# Estimates from a network trained on simulations for real and hypothetical materials

olivine-type Mg$_2$GeS$_4$, vanadium atom occupying a Ge lattice site by ML-r²SCAN with HSE06 band edges (remark: further charges may be stable) → (-1/0) thermodynamic transition level above the valence band edge 2.3 eV
orthorhombic Cu$_3$P$_4$S$_3$Br$_3$ in Pnma, Se atom occupying a Br lattice site (Se$_\text{Br}$) by ML-HSE06 (remark: further charges may be stable) → (-1/0) thermodynamic transition level above the valence band edge 1.2 eV
Ag2SeO3 in P21/c, Au on O's site by ML-r²SCAN with HSE06 band edges (remark: further charges may be stable) → (-1/0) thermodynamic transition level above the valence band edge 1.9 eV
monoclinic YSc$_2$In$_3$Se$_6$ in C2/m, Zr atom occupying a Sc lattice site (Zr$_\text{Sc}$) by ML-HSE06 (remark: further charges may be stable) → (-1/0) thermodynamic transition level above the valence band edge 0.6 eV
trigonal Sr$_3$Ga$_3$SbSi$_2$O$_{14}$ in P321, Ti atom occupying a Ga lattice site (Ti$_\text{Ga}$) by ML-HSE06 (remark: further charges may be stable) → (-1/0) thermodynamic transition level above the valence band edge 5.1 eV
Bi2S3 in R-3m, Bi on S's site by ML-r²SCAN+rVV10 with HSE06 band edges (remark: further charges may be stable) → (-1/0) thermodynamic transition level above the valence band edge 0.7 eV
post-titanite CaGe$_2$O$_5$, Li atom occupying a Ca lattice site (Li$_\text{Ca}$) by ML-r²SCAN with HSE06 band edges (remark: further charges may be stable) → (-1/0) thermodynamic transition level above the valence band edge 1.7 eV
trigonal MoSeS in P$\bar{3}$m1, Ni atom occupying a Mo lattice site (Ni$_\text{Mo}$) by ML-r²SCAN+rVV10 with HSE06 band edges (remark: further charges may be stable) → (-1/0) thermodynamic transition level above the valence band edge 0.6 eV
rhombohedral HfZrSe$_4$ in R$\bar{3}$m, N atom occupying a Se lattice site (N$_\text{Se}$) by ML-r²SCAN+rVV10 with HSE06 band edges (remark: further charges may be stable) → (-1/0) thermodynamic transition level above the valence band edge 0.0 eV
CsGaS3 in P21/c, Ga on S's site by ML-HSE06 (remark: further charges may be stable) → (-1/0) thermodynamic transition level above the valence band edge 2.0 eV
GeS2 in P21/c, Al on Ge's site by ML-HSE06 (remark: further charges may be stable) → (-1/0) thermodynamic transition level above the valence band edge 0.7 eV
tetragonal CuBS$_2$ in P$\bar{4}$2m, Mg atom occupying a Cu lattice site (Mg$_\text{Cu}$) by ML-HSE06 (remark: further charges may be stable) → (-1/0) thermodynamic transition level above the valence band edge 2.4 eV
Be15PbSi16As32 in I-4, As vacancy by ML-DD-RSH-CAM (remark: further charges may be stable) → (-1/0) thermodynamic transition level above the valence band edge 0.6 eV
trigonal Ce$_2$H$_2$TeSe in P$\bar{3}$m1, Y atom occupying a Ce lattice site (Y$_\text{Ce}$) by ML-HSE06 (remark: further charges may be stable) → (-1/0) thermodynamic transition level above the valence band edge 1.4 eV
beta-SiB$_3$, Nb atom occupying a Si lattice site (Nb$_\text{Si}$) by ML-r²SCAN with HSE06 band edges (remark: further charges may be stable) → (-1/0) thermodynamic transition level above the valence band edge 1.8 eV
cubic CaF$_2$, Na atom occupying a Ca lattice site (Na$_\text{Ca}$) by ML-DD-RSH-CAM (remark: further charges may be stable) → (-1/0) thermodynamic transition level above the valence band edge 3.5 eV
Zn2Ge2As3P in C2, Pt on Zn's site by ML-r²SCAN with HSE06 band edges (remark: further charges may be stable) → (-1/0) thermodynamic transition level above the valence band edge 0.7 eV
triclinic NaPaSe$_2$S in P$\bar{1}$, Sb atom occupying a Se lattice site (Sb$_\text{Se}$) by ML-HSE06 (remark: further charges may be stable) → (-1/0) thermodynamic transition level above the valence band edge 1.1 eV
monoclinic CsRbTh$_4$As$_4$P$_2$ in P2$_1$, Si atom occupying a Cs lattice site (Si$_\text{Cs}$) by ML-HSE06 (remark: further charges may be stable) → (-1/0) thermodynamic transition level above the valence band edge 0.8 eV
cubic GeSi in F$\bar{4}$3m, B atom occupying a Si lattice site (B$_\text{Si}$) by ML-r²SCAN with HSE06 band edges (remark: further charges may be stable) → (-1/0) thermodynamic transition level above the valence band edge 0.0 eV
monoclinic CaZnSi$_2$O$_6$ in C2/c, Gd atom occupying a Ca lattice site (Gd$_\text{Ca}$) by ML-r²SCAN with HSE06 band edges (remark: further charges may be stable; 4f levels left out) → (-1/0) thermodynamic transition level above the valence band edge 5.9 eV
CdGe3Te6 in P-1, C on Te's site by ML-r²SCAN with HSE06 band edges (remark: further charges may be stable) → (-1/0) thermodynamic transition level above the valence band edge 0.3 eV
tetragonal LiTaO$_3$ in P4mm, Ta on the Li site (Ta$_\text{Li}$) by ML-r²SCAN with HSE06 band edges (remark: further charges may be stable) → (-1/0) thermodynamic transition level above the valence band edge 3.9 eV
monoclinic Ga$_2$O$_3$ in C2/m, Mg atom occupying a Ga lattice site (Mg$_\text{Ga}$) by ML-r²SCAN with HSE06 band edges (remark: further charges may be stable) → (-1/0) thermodynamic transition level above the valence band edge 1.2 eV
kesterite Ag$_2$ZnSiSe$_4$, Li atom occupying a Zn lattice site (Li$_\text{Zn}$) by ML-r²SCAN with HSE06 band edges (remark: further charges may be stable) → (-1/0) thermodynamic transition level above the valence band edge 0.1 eV
cubic CaO in Fm$\bar{3}$m, N atom occupying an O lattice site (N$_\text{O}$) by ML-HSE06 (remark: further charges may be stable) → (-1/0) thermodynamic transition level above the valence band edge 2.4 eV
monoclinic Y$_3$SbO$_3$ in C2/m, missing O atom (v$_\text{O}$) by ML-r²SCAN with HSE06 band edges (remark: further charges may be stable) → (-1/0) thermodynamic transition level above the valence band edge 0.4 eV
trigonal HgCd$_4$Se$_5$ in P3m1, Bi atom occupying a Se lattice site (Bi$_\text{Se}$) by ML-HSE06 (remark: further charges may be stable) → (-1/0) thermodynamic transition level above the valence band edge 0.7 eV
ZnGeO3 in Pbca, Al on Ge's site by ML-HSE06 (remark: further charges may be stable) → (-1/0) thermodynamic transition level above the valence band edge 1.0 eV
triclinic ZnIn$_2$TeSe$_3$ in P1, Fe atom occupying a Zn lattice site (Fe$_\text{Zn}$) by ML-r²SCAN+rVV10 with HSE06 band edges (remark: further charges may be stable) → (-1/0) thermodynamic transition level above the valence band edge 1.8 eV
Te in P3121, N on Te's site by ML-HSE06 (remark: further charges may be stable) → (-1/0) thermodynamic transition level above the valence band edge 0.0 eV
monoclinic SbAsO$_3$ in P2$_1$/c, Ti atom occupying an As lattice site (Ti$_\text{As}$) by ML-HSE06 (remark: further charges may be stable) → (-1/0) thermodynamic transition level above the valence band edge 3.6 eV